{"formula": "Ni₂MnGe₃", "sg": "Pnma", "xc": "ML-r2SCAN, quasi-harmonic to first order", "mean linear thermal expansion coefficient at 300 K from r2SCAN [ppm/°C]": 13.3}
{"formula": "pyrite-type copper diselenide", "xc": "ML-r2SCAN+rVV10, quasi-harmonic to first order", "mean linear thermal expansion coefficient at 300 K from r2SCAN [ppm/°C]": 15.7}
{"formula": "AlAgSeSO8", "sg": "P21", "xc": "ML-r2SCAN, quasi-harmonic to first order", "mean linear thermal expansion coefficient at 300 K from r2SCAN [ppm/°C]": 13.2}
{"formula": "Ir₂Ru", "sg": "Pmmn", "xc": "ML-r2SCAN meta-GGA", "average linear thermal expansion coefficient at 300 K [ppm/°C]": 6.4}